Neural-network predictions for real and hypothetical materials.

Sc3Ag2Al (Cmmm), neutral Ag vacancy, Ag-rich by ML-r²SCAN => formation enthalpy 1.40 eV
Ca4TeSe3 (R-3m), (01-18) surface by ML-r2SCAN+rVV10 => ionisation energy 4.52 eV
tetragonal Mo3O7F2 (P-42m) by ML-r²SCAN => heat of formation -2.24 eV atom⁻¹
rhombohedral Ca2Pt3S8 (R-3m), 300 K by ML-r²SCAN => isotopically pure lattice thermal conductivity 13.3 W/(m K)
Sr3(BO3)P (P63/mmc), O vacancy by ML-HSE06 (remark: further charges may be stable) => (+1/0) thermodynamic transition level above the valence band edge 1.09 eV
InP0.5625As0.4375/In0.5625Al0.0625Ga0.375As heterojunction, strained to InP (001) by ML-HSE06 with spin–orbit coupling (remark: this method failed a lab check) => E_v(InAs0.4375P0.5625) - E_v(In0.5625Al0.0625Ga0.375As) -0.14 eV
a-SrO–Y2O3–TiO2 (81.6 mol% SrO, 11.7 mol% Y2O3, 6.7 mol% TiO2) by ML-r2SCAN+rVV10 (remark: a learned potential made the glass) => energy of formation from the elements -3.19 eV atom⁻¹
triclinic C10H7O5W (P-1) by ML-r2SCAN+U => G-modulus 5.7 GPa
Ta2BeZnO7 (Cm) by ML-r²SCAN => estimated E_g 3.42 eV
monoclinic HfMg5SnN6 (P2/c) by ML-r2SCAN, quasi-harmonic to first order => r2SCAN-calculated average linear thermal expansivity at room temperature 9.8 ppm/°C
trigonal CsNaTeO3·3H2O (P31c), 300 K by ML-r²SCAN => isotopically pure lattice thermal conductivity 1.11 W/(m K)
monoclinic Na3Os2Sb5 (P2_1/c) by ML-r²SCAN => estimated E_g 0.00 eV
chalcopyrite BeGeP2(101), from the bulk band edges by ML-HSE06 => ionisation energy 5.24 eV
ZrNiAg2 (Pmmn) by ML-r²SCAN => estimated E_g 0.00 eV
a-TiO2–GeO2–Nb2O5 (64.5 mol% TiO2, 28 mol% GeO2, 7.5 mol% Nb2O5) by ML-r²SCAN (remark: a learned potential made the glass) => static dielectric constant ε_0 19.3
Cu3Au(111) on La-ended La2SiO5(010) (X1 oxyorthosilicate structure) by ML-r2SCAN+rVV10 (remark: this method failed a lab check) => ideal work of separation 0.86 J/m²
orthorhombic MgZnS2 (Pnma) by ML-r²SCAN => heat of formation -1.26 eV atom⁻¹
rhombohedral SmBiTe3 (R3m) by ML-r2SCAN+rVV10 => hole mass 0.60 m₀
Sn40In25Sb35 metallic glass (at.%) by ML-r2SCAN+rVV10 (remark: a learned potential made the glass) => energy of formation from the elements 0.06 eV atom⁻¹
cubic Ti13Fe8Ni6Pt4N6 (Pm-3m) by ML-r²SCAN => bulk modulus K 208 GPa
film of Sn(100) on MgO(001) by ML-r2SCAN+rVV10 with HSE06 band edges => barrier height Φ_Bn 3.94 eV
monoclinic BaSr7Ca16Mo8O48 (Pm) by ML-HSE06 => estimated E_g 3.64 eV
Hf3CrBaGe7 (P-6m2), (10-11) surface by ML-RPBE => CO adsorption energy (RPBE) -1.10 eV
film of Nb(110) on LiGaO2(010) by ML-r2SCAN+rVV10 with HSE06 band edges => barrier height Φ_Bn 0.90 eV
cubic Ge4Rh7Co6 (Im-3m) by ML-PBEsol => G-modulus 95 GPa
crystalline HfTi on amorphous HfO2 by ML-r²SCAN (remark: a learned potential made the glass; this method failed a lab check) => EWF 3.59 eV
triclinic In3Al8BiP12 (P1) by ML-r2SCAN+rVV10 => G-modulus 37.9 GPa
Mo3Si on AlSb(001) by ML-r²SCAN => interfacial energy per unit area (γ_int) 1.54 J/m²
CdS0.875Te0.125/InAs0.25P0.75 on GaSb(001) by ML-HSE06 with spin–orbit coupling (remark: this method failed a lab check) => E_c(InAs0.25P0.75) - E_c(CdS0.875Te0.125) -0.08 eV
Rb4ZrTe4 (P42/nmc) by ML-HSE06 => estimated E_g 2.97 eV
a-Bi2O3–Ta2O5–HfO2 (51.9 mol% Bi2O3, 33.3 mol% Ta2O5, 14.8 mol% HfO2) by ML-r2SCAN+rVV10 (remark: a learned potential made the glass) => density ρ 8.52 g/cm³
Tl2CdSiTe4 (P1) by ML-r2SCAN+rVV10 => heat of formation -0.29 eV atom⁻¹